According to ML-r²SCAN+rVV10 with HSE06 band edges, F-43m CuBr(110) on Pbam Ca2SnO4(010) has a valence band offset of CuBr with respect to Ca2SnO4 of 2.4 eV. According to ML-r2SCAN, Ca2Y2LuAg3Se6S2 in Pca21 has a shear modulus of elasticity of 28 GPa.